As2 Ca1 Co1 O7 (space group P-1) / ML-r2SCAN+U / effective mass of a hole (m*_h) 17.5 m_0
Ge3 H14 N2 O11 Se2 U1 (space group P2/c) / ML-r2SCAN+rVV10 / effective mass of a hole (m*_h) 8.0 m_0
As1 Ca4 O1 P1 (space group I4mm) / ML-DFT (r2SCAN) / effective mass of a hole (m*_h) 0.64 m_0
AgBe2TlTe4 (space group I-42m) / ML-r2SCAN+rVV10, averaged at 300 K / average hole effective mass 0.42 m_0
Li1 Se4 Sr2 Y1 (space group P2/m) / ML-DFT (r2SCAN) / effective mass of a hole (m*_h) 0.89 m_0
Ca1 Na4 O8 Sr1 Ti2 (space group Pbcm) / ML-DFT (r2SCAN) / effective mass of a hole (m*_h) 3.8 m_0
Al1 Be3 O8 V2 (space group P2_1/m) / ML-r2SCAN+U / effective mass of a hole (m*_h) 6.1 m_0
NaBrO2·3H2O (space group P-1) / ML-r2SCAN+rVV10 / effective mass of a hole (m*_h) 5.9 m_0
Hf3 N4 O6 Zr3 (space group P-1) / ML-DFT (r2SCAN) / effective mass of a hole (m*_h) 1.44 m_0
K2 Sn1 Te2 (space group Cmc2_1) / ML-r2SCAN+rVV10 / effective mass of a hole (m*_h) 1.05 m_0
C10H7Bi2NO (space group P-1) / ML-r2SCAN+rVV10 / effective mass of a hole (m*_h) 2.79 m_0
B10H4Br2N4Se4 (space group P21/c) / ML-r2SCAN+rVV10 / effective mass of a hole (m*_h) 1.52 m_0
Be2 Ca6 H10 Te3 (space group Cc) / ML-DFT (r2SCAN) / effective mass of a hole (m*_h) 1.06 m_0
Br6 Cl2 Na6 Sn1 (space group Fm-3m) / ML-r2SCAN+rVV10 / effective mass of a hole (m*_h) 1.93 m_0
Ba1 Nb1 O6 Ta1 (space group P2/m) / ML-DFT (r2SCAN) / effective mass of a hole (m*_h) 2.60 m_0
Br3 Cs1 Na1 Rb1 (space group Cmcm) / ML-r2SCAN+rVV10 / effective mass of a hole (m*_h) 4.4 m_0
F7 Ge1 La1 (space group P2_1/c) / ML-DFT (r2SCAN) / effective mass of a hole (m*_h) 20.7 m_0
K2 O3 Se1 (space group Cc) / ML-r2SCAN+rVV10 / effective mass of a hole (m*_h) 5.8 m_0
C5H9N2O8Nd (space group C222_1) / ML-r2SCAN+rVV10 / effective mass of a hole (m*_h) 6.2 m_0
B5 Ba1 Li1 O9 (space group P2_1/c) / ML-DFT (r2SCAN) / effective mass of a hole (m*_h) 12.8 m_0
C2 Na5 Ni2 O14 P2 (space group Pm) / ML-r2SCAN+U / effective mass of a hole (m*_h) 10.6 m_0
H3 N3 O9 Sc2 (space group P6_3/m) / ML-DFT (r2SCAN) / effective mass of a hole (m*_h) 11.2 m_0
C13H11BaF2N2O (space group P-1) / ML-r2SCAN+rVV10 / effective mass of a hole (m*_h) 10.6 m_0
Bi1 Ca1 F1 S2 (space group Pnma) / ML-DFT (r2SCAN) / effective mass of a hole (m*_h) 1.15 m_0